{"formula": "KTi3NbO9", "sg": "Pmn21", "xc": "ML-r2SCAN shifted to the HSE06 gap with spin–orbit coupling", "absorption threshold for vertical transitions at α = 10 μm⁻¹ [eV]": 4.57}
{"formula": "Zr3Ti9Cu2IrAu3", "sg": "P4/mmm", "xc": "ML-r²SCAN", "reflectivity for light of wavelength 650 nm [%]": 61.2}
{"formula": "Sc7Fe2Te2", "sg": "Imm2", "xc": "ML-r²SCAN", "DOS at EF [per eV per atom]": 0.485}
{"formula": "La4Ag3Au", "sg": "Pmm2", "xc": "ML-r²SCAN", "imaginary part of the interband dielectric function at 1.5 eV": 19.9}